Predictions of a model fitted to DFT for materials that may not exist:

According to ML-r2SCAN meta-GGA, cubic NbSc₃N₄ (Pm3̄m) has an electronic DOS g(EF) of 0.25 per eV per atom.
According to ML-r2SCAN meta-GGA, tetragonal CdPd₁₂Sc₃ (P4/mmm) has an electronic DOS g(EF) of 0.7 per eV per atom.